Compound, Theory, Remark, Formation energy [eV/atom]
amorphous Si68H10B14N8 at 2.027 g/cm³, ML-r²SCAN+rVV10, a learned potential made the glass, 0.14
amorphous Hf42La5Nb19Ti34, ML-DFT-r2SCAN, a learned potential made the glass, 0.16
"amorphous Si–C–H (11 at.% Si, 84 at.% C and 5 at.% H, 2.680 g/cm3)", ML-r²SCAN+rVV10, a learned potential made the glass, 0.55
amorphous Al0.72Si0.17Ti0.11O1.64, ML-r²SCAN+rVV10, a learned potential made the glass, -3.17
amorphous Sr0.47Si0.37Ti0.1Ba0.06O1.47, ML-r²SCAN+rVV10, a learned potential made the glass, -3.26
amorphous C55Ni20P25 (2.335 g/cm3), ML-r²SCAN+rVV10, a learned potential made the glass, 0.31
"amorphous Si–C–N–H (49 at.% Si, 15 at.% C, 27 at.% N and 9 at.% H, 2.764 g/cm3)", ML-r²SCAN+rVV10, a learned potential made the glass, -0.39
amorphous Al51W49 oxide, ML-r²SCAN+rVV10, a learned potential made the glass, -2.61
amorphous Zn0.76In0.18Sn0.06O1.15, ML-r²SCAN+rVV10, a learned potential made the glass, -1.60
amorphous S86Mg14 oxide, ML-r²SCAN+rVV10, a learned potential made the glass, -1.85
amorphous B30Co8Fe62, ML-DFT-r2SCAN, a learned potential made the glass, -0.02
amorphous Cr89Ga11, ML-DFT-r2SCAN, a learned potential made the glass, 0.37